Within ML-r2SCAN with HSE06's shift, a-Se<sub>34</sub>Sn<sub>29</sub>Ge<sub>20</sub>Al<sub>17</sub> (remark: a learned potential made the glass; this method failed a lab check) is found to have an estimated Tauc-plot optical bandgap of 0.75 eV.
Within ML-r2SCAN with HSE06's shift, a-SnO<sub>2</sub>-In<sub>2</sub>O<sub>3</sub>-Ga<sub>2</sub>O<sub>3</sub> (20.8 mol% In<sub>2</sub>O<sub>3</sub> and 5 mol% Ga<sub>2</sub>O<sub>3</sub>, balance SnO<sub>2</sub>) (remark: a learned potential made the glass; this method failed a lab check) is found to have an estimated Tauc-plot optical bandgap of 2.17 eV.
a-Si<sub>0.71</sub>Lu<sub>0.29</sub>O<sub>0.87</sub>N<sub>0.66</sub> was studied in ML-r2SCAN with HSE06's shift (remark: a learned potential made the glass; this method failed a lab check), where its estimated Tauc-plot optical bandgap equals 4.79 eV.
Within ML-r2SCAN with HSE06's shift, amorphous Si90La10 oxynitride with 7% N (remark: a learned potential made the glass; this method failed a lab check) is found to have an estimated Tauc-plot optical bandgap of 6.16 eV.